Estimates for ideal, clean interfaces

When Fm-3m Al(100) on a Cmme Pb₂OClF(010) substrate is calculated with estimated r2SCAN+rVV10 (remark: this method failed a lab check: work of separation), the work of separation is 0.44 J/m^2. We ran estimated r2SCAN+rVV10 on I4/mcm Ta₅Si₃(110) on a P6₃/m Ti₃Se₄(10-10) substrate and found that its work of separation is 2.23 J/m^2. When P6₃/mmc Nd(0001) on a Pnma SnSe(100) substrate is calculated with estimated r2SCAN+rVV10 (remark: this method failed a lab check: work of separation), the work of separation is 1.77 J/m^2. When P6₃/mmc Nb₂GaC(0001) on a P2₁/c Co₂Al₉(101) substrate is calculated with estimated r2SCAN+rVV10, the work of separation is 4.38 J/m^2.